Values estimated by a neural network for materials that may not exist (not simulated directly):

At the ML-r2SCAN+rVV10 level, SrMoO3 (110) (cubic perovskite structure) with a Rh (111) overlayer (remark: this method failed a lab check) shows a work of separation of 2.25 J/m².